Surrogate-model predictions

The Ti-F pair (Ti_{Y}–Fᵢ) in C-type yttrium(III) oxide was studied in ML-estimated HSE06 hybrid DFT, where its pair binding energy (Ti_{Y}′ + Fᵢ′ -> (Ti_{Y}-Fᵢ)′′, positive if bound) equals -0.01 eV.

The Ba-F pair (BaAl–FO) in sapphire (aluminium oxide) was studied in ML-estimated HSE06 hybrid DFT, where its pair binding energy (n-type limit, EF = Ec, positive if bound) equals 1.3 eV.

Migration of the P interstitial in SiC (carborundum) in F4̄3m (3C, net charge +5) was studied in ML-r2SCAN meta-GGA, where its migration barrier equals 4.04 eV.

F on O's site next to interstitial C in wurtzite ZnO in P63mc was studied in ML-estimated HSE06 hybrid DFT (remark: shallow levels aren't counted), where its (3+/2+) thermodynamic transition level above the valence band edge equals 0.48 eV.

Hf on Al's site next to Te on N's site in wurtzite AlN in P63mc was studied in ML-estimated HSE06 hybrid DFT, where its pair binding energy (Hf_{Al}′ + Te_{N}× -> (Hf_{Al}-Te_{N})′, positive if bound) equals 1.53 eV.

Within estimated HSE06 hybrid DFT, the As-Mg pair (AsO–MgSi) in α-quartz silicon dioxide in P3₂21 is found to have a pair binding energy (p-type limit, EF = Ev, positive if bound) of 7.19 eV.

Within ML-predicted HSE06 hybrid DFT, Cl on S's site next to P on Mo's site in 2H-MoS2 in P63/mmc is found to have a pair binding energy (Cl_{S}× + P_{Mo}′ -> (Cl_{S}-P_{Mo})′, positive if bound) of 0.45 eV.

Ga on W's site next to Ta on W's site in 2H-WS2 in P63/mmc was studied in estimated HSE06 hybrid DFT, where its pair binding energy (p-type limit, EF = Ev, positive if bound) equals 0.13 eV.

The C-Ta pair (CIn–TaIn) in zincblende indium(III) phosphide in F4̄3m was studied in ML-HSE06 hybrid DFT (remark: shallow levels aren't counted), where its (2+/+) thermodynamic transition level above the valence band edge equals 0.73 eV.

Within estimated HSE06 hybrid DFT, the Mo-Ta pair (MoHf–TaHf) in ferroelectric orthorhombic hafnium dioxide is found to have a pair binding energy (Mo_{Hf}′′′ + Ta_{Hf}′′′′ -> (Mo_{Hf}-Ta_{Hf})′′′′′′′, positive if bound) of -0.76 eV.

Migration of the Ga interstitial in C (carbon) in Fd3̄m (diamond-cubic, triply positive) was studied in ML-estimated HSE06 hybrid DFT, where its migration barrier equals 2.16 eV.

The As-O pair (As_{N}–Oᵢ) in β-trisilicon tetranitride in P6₃/m was studied in surrogate HSE06 hybrid DFT (remark: shallow levels aren't counted), where its (3+/2+) thermodynamic transition level below the conduction band edge equals 5.52 eV.